Within ML-DFT-HSE06, a Mg substitutional on Sm in Sm2Ti2O5S2 in I4/mmm, No. 139 (remark: further charges may be stable; 4f levels left out) is found to have a transition level above valence band (0/-1) of 0.05 eV.
S vacancy in Zn5In2S8 in C2 was studied in ML-DD-RSH-CAM (remark: further charges may be stable), where its transition level above valence band (0/-1) equals 3.16 eV.
Si_As in MgSiAs2 in Pna21, #33 was studied in ML-DD-RSH-CAM (remark: further charges may be stable), where its transition level above valence band (0/-1) equals 0.86 eV.
Within ML-r2SCAN with HSE06 band edges, Ge_P in ordered KAs0.5P0.5 in P212121, #19 (remark: further charges may be stable) is found to have a transition level above valence band (0/-1) of 0.82 eV.
V_Se in Mg4Cd2Se5S in I-4m2, #119 was studied in ML-r2SCAN with HSE06 band edges (remark: further charges may be stable), where its transition level above valence band (0/-1) equals 3.05 eV.
Within ML-r2SCAN with HSE06 band edges, N_O in ordered Hf0.875Zr0.125O2 in P-1, #2 (remark: further charges may be stable) is found to have a transition level above valence band (0/-1) of 1.70 eV.
Within ML-r2SCAN with HSE06 band edges, V_Se in Rb2Ni3Se4 in Fddd, #70 (remark: further charges may be stable) is found to have a transition level above valence band (0/-1) of 1.45 eV.
V_Na in Na2InGaS4 in I-42m, #121 was studied in ML-r2SCAN with HSE06 band edges (remark: further charges may be stable), where its transition level above valence band (0/-1) equals 0.64 eV.
C on As's site in Ca6Sb2AsP in P21/c was studied in ML-r2SCAN+rVV10 with HSE06 band edges (remark: further charges may be stable), where its transition level above valence band (0/-1) equals 0.82 eV.
Mg_Al in hexagonal tungsten bronze-type AlF3 was studied in ML-DD-RSH-CAM (remark: further charges may be stable), where its transition level above valence band (0/-1) equals 4.43 eV.
Nb_Ca in Ca2ZrO4 in Pbam, #55 was studied in ML-DD-RSH-CAM (remark: further charges may be stable), where its transition level above valence band (0/-1) equals 6.20 eV.
F on S's site in Ag2Ga2SeS3 in C2 was studied in ML-DD-RSH-CAM (remark: further charges may be stable), where its transition level above valence band (0/-1) equals 2.06 eV.
Al on S's site in NaTlMg6S8 in Fm-3m was studied in ML-r2SCAN with HSE06 band edges (remark: further charges may be stable), where its transition level above valence band (0/-1) equals 1.83 eV.
Co_Ga in Ag2Ga2Se3S in C2, #5 was studied in ML-DFT-HSE06 (remark: further charges may be stable), where its transition level above valence band (0/-1) equals 0.19 eV.
Within ML-DFT-HSE06, Li_Cd in CdZn2Se3 in Fdd2, #43 (remark: further charges may be stable) is found to have a transition level above valence band (0/-1) of 0.06 eV.
Within ML-DFT-HSE06, Be_In in InGa2Sb3 in Cc, #9 (remark: further charges may be stable) is found to have a transition level above valence band (0/-1) of 0.01 eV.
Within ML-DFT-HSE06, Y_Sb in YSbS3 in Pnma, #62 (remark: further charges may be stable) is found to have a transition level above valence band (0/-1) of 1.99 eV.
Within ML-r2SCAN with HSE06 band edges, C_S in Cu2B2SeS3 in C2, #5 (remark: further charges may be stable) is found to have a transition level above valence band (0/-1) of 0.44 eV.
Ga_B in Ba3(BO3)As in P63/mmc, #194 was studied in ML-DFT-HSE06 (remark: further charges may be stable), where its transition level above valence band (0/-1) equals 1.57 eV.
Within ML-r2SCAN with HSE06 band edges, Si_B in B in R-3m, #166 (remark: further charges may be stable) is found to have a transition level above valence band (0/-1) of 1.56 eV.
Within ML-DFT-HSE06, Sn on Ge's site in GeO2 in P3121 (remark: further charges may be stable) is found to have a transition level above valence band (0/-1) of 5.37 eV.
Li on Sr's site in Sr3Mg2Cu2As4 in P-3m1 was studied in ML-r2SCAN with HSE06 band edges (remark: further charges may be stable), where its transition level above valence band (0/-1) equals 0.02 eV.
Ga vacancy in C14H8Cu2Ga6O in C2/c was studied in ML-r2SCAN+rVV10 with HSE06 band edges (remark: further charges may be stable), where its transition level above valence band (0/-1) equals 0.89 eV.
Bi_As in La6UBiAs3S15 in Pca21, #29 was studied in ML-DD-RSH-CAM (remark: further charges may be stable), where its transition level above valence band (0/-1) equals 1.64 eV.
H_i in BaLa4Zn2O8 in I41/amd, #141 was studied in ML-DD-RSH-CAM (remark: further charges may be stable), where its transition level above valence band (0/-1) equals 1.72 eV.
Within ML-DFT-HSE06, Ta_Lu in LuTaO4 in P2/c, #13 (remark: further charges may be stable) is found to have a transition level above valence band (0/-1) of 5.10 eV.
V_H in K2Cd(H2P2O7)2·2H2O in P-1, #2 was studied in ML-r2SCAN with HSE06 band edges (remark: further charges may be stable), where its transition level above valence band (0/-1) equals 2.07 eV.
F on Se's site in SeO3 in R-3c was studied in ML-DD-RSH-CAM (remark: further charges may be stable), where its transition level above valence band (0/-1) equals 2.77 eV.
Within ML-DFT-HSE06, V_F in LaCuF5 in C2/c, #15 (remark: further charges may be stable) is found to have a transition level above valence band (0/-1) of 4.75 eV.
Na_In in NaInO2 in R-3m, #166 was studied in ML-DFT-HSE06 (remark: further charges may be stable), where its transition level above valence band (0/-1) equals 0.79 eV.
Mg_Ga in Cu2Ga2SeS3 in C2, #5 was studied in ML-DFT-HSE06 (remark: further charges may be stable), where its transition level above valence band (0/-1) equals 0.05 eV.
Mn_Al in Al3Te3As5 in P2/m, #10 was studied in ML-r2SCAN+rVV10 with HSE06 band edges (remark: further charges may be stable), where its transition level above valence band (0/-1) equals 0.31 eV.